Pt2BLi3 (space group P63/mmc) by ML-r²SCAN => intensity reflection coefficient at 550 nm 51.0 %
tetragonal Sr2Fe3SnGe4 (space group P-4m2, #115) by ML-r²SCAN => intensity reflection coefficient at 550 nm 49.3 %
Sr5O3 (space group P4/nmm) by ML-r²SCAN => intensity reflection coefficient at 550 nm 20.2 %
monoclinic YCu11V (space group C2/m, #12) by ML-r²SCAN => intensity reflection coefficient at 550 nm 62.1 %
hexagonal Co9Ni4Rh3 (space group P6_3/mmc, #194) by ML-r²SCAN => intensity reflection coefficient at 550 nm 65.3 %
Ni6P3O2S (space group C2/m) by ML-r²SCAN => intensity reflection coefficient at 550 nm 50.3 %
orthorhombic EuDy2Ta2WN6 (space group Cmcm, #63) by ML-r²SCAN => intensity reflection coefficient at 550 nm 39.0 %
SrNi5P2 (space group Immm) by ML-r²SCAN => intensity reflection coefficient at 550 nm 51.0 %